# Values estimated by a neural network for possibly hypothetical materials

Y-Ag-Au compound YAg2Au2 in P4/nmm by ML-r²SCAN → reflectance at a wavelength of 550 nm 60 %
yttrium bismuth telluride (Y2BiTe2) in P4/nmm by ML-r²SCAN+rVV10 → reflectance at a wavelength of 550 nm 30 %
Sr-Mg-Al-Zn compound Sr18MgAl18Zn3 in Cm by ML-r²SCAN → reflectance at a wavelength of 550 nm 55 %
V7Bi3P7Pd18 in Pm by ML-r²SCAN → reflectance at a wavelength of 550 nm 54 %
La-Pu-Al compound LaPu3Al12 in Pm-3m by ML-r²SCAN → reflectance at a wavelength of 550 nm 59 %
Sc-Ru-Pd compound Sc3Ru4Pd in R32 by ML-r²SCAN → reflectance at a wavelength of 550 nm 60 %
TaNb12Sn3 in Pmmm by ML-r²SCAN → reflectance at a wavelength of 550 nm 58 %
Ba-Y-Ga-Co compound Ba2YGa4Co4 in P6mm by ML-r²SCAN → reflectance at a wavelength of 550 nm 50 %
lanthanum zinc antimonide (La5ZnSb4) in Immm by ML-r²SCAN+rVV10 → reflectance at a wavelength of 550 nm 37 %
La7NiSb4Au2Se4 in P-6m2 by ML-r²SCAN+rVV10 → reflectance at a wavelength of 550 nm 35 %
Mg-Ga-In compound MgGa2In3 in C2/m by ML-r²SCAN → reflectance at a wavelength of 550 nm 85 %
Ta-Zn-Pt compound TaZnPt in P42/m by ML-r²SCAN → reflectance at a wavelength of 550 nm 57 %
Ca3Ag3Sn2Rh4Au12 in Cc by ML-r²SCAN → reflectance at a wavelength of 550 nm 57 %
Y-Mg-Ni-Zn compound YMgNi2Zn2 in P6/mmm by ML-r²SCAN → reflectance at a wavelength of 550 nm 57 %
V-Mn-Ru-Zn compound VMnRuZn in F-43m by ML-r²SCAN → reflectance at a wavelength of 550 nm 55 %
yttrium iridium germanide (Y3IrGe3) in C2/m by ML-r²SCAN → reflectance at a wavelength of 550 nm 41 %
scandium hafnium nitride (Sc13Hf15N29) in P1 by ML-r²SCAN+rVV10 → reflectance at a wavelength of 550 nm 37 %
YNiSi4Ge2 in R-3m by ML-r²SCAN → reflectance at a wavelength of 550 nm 51 %
Ca-Au-Pd compound Ca3Au2Pd9 in Immm by ML-r²SCAN → reflectance at a wavelength of 550 nm 54 %
Y-Al-Pt-Au compound Y3Al4Pt3Au8 in I41/a by ML-r²SCAN → reflectance at a wavelength of 550 nm 55 %
La-Cu-Au compound LaCuAu in I4mm by ML-r²SCAN → reflectance at a wavelength of 550 nm 54 %
Mg-Ru-Al compound MgRu2Al2 in P4/mbm by ML-r²SCAN → reflectance at a wavelength of 550 nm 51 %
NbAl3Fe3O12 in R-3m by ML-r²SCAN → reflectance at a wavelength of 550 nm 16 %
Sc-Zr-Au compound ScZr2Au3 in Cmmm by ML-r²SCAN → reflectance at a wavelength of 550 nm 45 %
Ta-Cu-Au compound TaCuAu4 in P4/mmm by ML-r²SCAN → reflectance at a wavelength of 550 nm 58 %
Sc-Rh-Ag compound Sc2RhAg in Fm-3m by ML-r²SCAN → reflectance at a wavelength of 550 nm 37 %
titanium tantalum carbide (Ti3TaC2) in R-3m by ML-r²SCAN → reflectance at a wavelength of 550 nm 47 %
Ti4GeC2Te in P-6m2 by ML-r²SCAN → reflectance at a wavelength of 550 nm 46 %
SrNiPtGa2 in P4/nmm by ML-r²SCAN → reflectance at a wavelength of 550 nm 63 %
Y-Co-Sn-Ir compound Y2Co12Sn4Ir in P3m1 by ML-r²SCAN → reflectance at a wavelength of 550 nm 56 %
Ca-Ir-Rh-Hf compound Ca2IrRhHf4 in Amm2 by ML-r²SCAN → reflectance at a wavelength of 550 nm 48 %
La-Mg-Pd compound LaMg9Pd2 in I41/amd by ML-r²SCAN → reflectance at a wavelength of 550 nm 69 %